README: all listed values are machine-learned estimates of what the stated method would give and should not be cited as calculations or measurements. Some random noise has been added.

Within the ML-estimated DFT (r2SCAN) approximation, the dopant segregation energy (best interface site relative to the semiconductor interior, negative if the interface is preferred) for C at an interstitial site placed at the Gd3Si5-on-SiGe(110) interface (remark: an idealized interface) takes the value -3.5 eV.
The ML-estimated DFT (r2SCAN) prediction for the segregation energy per atom (most stable interface position minus a position inside the semiconductor) of Se substituting for Si located at the Si(100)/GdSi2 boundary (remark: an idealized interface) is -2.8 eV.
The interface segregation energy (lowest-energy interface site minus semiconductor bulk site) that ML-estimated DFT (r2SCAN) assigns to an extra Ru atom between lattice sites at the interface between Ca5Si3 and Ge(111) (remark: an idealized interface) is -2.2 eV.
The ML-estimated DFT (r2SCAN) data give the interfacial segregation energy for Te at a site normally held by Si at the junction of W and SiGe(110) (remark: an idealized interface) as -2.0 eV.
Turning to an extra Sc atom between lattice sites sitting between the Y2Au (relaxed from COD 2018284) film and the Si(100) surface (remark: an idealized interface), the ML-estimated DFT (r2SCAN) segregation energy (negative when the best interface site is more stable than a site inside the semiconductor) amounts to about -1.4 eV.
Question: For a single B atom replacing Ge at the junction of a-Al0.8Y0.2O1.5 and Ge(100) (remark: an idealized interface; a learned potential made the glass), what is the dopant segregation energy (best interface site relative to the semiconductor interior, negative if the interface is preferred) in ML-estimated DFT (r2SCAN)? Answer: -1.6 eV.
ML-estimated DFT (r2SCAN) solute segregation energy (energy with the dopant at its preferred interface site less that with it in the semiconductor) for an interstitial Pt atom at the interface between RhO2 and SiGe(100) (remark: an idealized interface): -1.7 eV.
For the Ni_i defect at the plane of contact between Ti3Rh5 and Si(111) (remark: an idealized interface), the ML-estimated DFT (r2SCAN) segregation energy (best interface site versus semiconductor bulk, negative values favour pile-up) is -1.8 eV.
The ML-estimated DFT (r2SCAN) result for the segregation energy of N at an interstitial site located at the SiGe(100)/LuSi (CrB type) boundary (remark: an idealized interface) is -2.0 eV.
ML-estimated DFT (r2SCAN) | one Sn atom in place of a host Si atom sitting between the a-Al0.9Mg0.1O1.45 film and the SiGe(100) surface (remark: an idealized interface; a learned potential made the glass) | best-site segregation energy (interface minus semiconductor interior) | -0.28 eV
Within ML-estimated DFT (r2SCAN), the segregation energy (energy change on moving the dopant from inside the semiconductor to its most stable interface site) for the a-Ta0.9Nb0.1O2.5/Si(100) heterointerface hosting a single C interstitial (remark: an idealized interface; a learned potential made the glass) comes to 0.2 eV.
In the ML-estimated DFT (r2SCAN) description of TaB on Si(110) with the Sc_i defect at the interface (remark: an idealized interface), the bulk-to-interface transfer energy (dopant energy at the best interface site minus that in the semiconductor) is about -2.4 eV.
Our ML-estimated DFT (r2SCAN) estimate of the segregation energy (energy change on moving the dopant from inside the semiconductor to its most stable interface site) for Bi occupying one Si site at the plane of contact between Cu (fcc) and Si(111) (remark: an idealized interface) is about -0.8 eV.
In the ML-estimated DFT (r2SCAN) description of interstitial H at the interface between NiGe (MnP type) and SiGe(100) (remark: an idealized interface), the segregation energy (best interface site versus semiconductor bulk, negative values favour pile-up) is -1.5 eV.
For Ge substituting for Si at the boundary between Si(100) and a film of a-Zr0.6Tm0.4O1.54N0.17 (remark: an idealized interface; a learned potential made the glass), the ML-estimated DFT (r2SCAN) best-site segregation energy is 0.2 eV.
Here the minimum segregation energy (interface minus semiconductor interior, at the most favourable site) for Mn at an interstitial site at the interface of a-Al0.6Ti0.4O1.7 on Si(100) (remark: an idealized interface; a learned potential made the glass) is given by ML-estimated DFT (r2SCAN) as 0.4 eV.
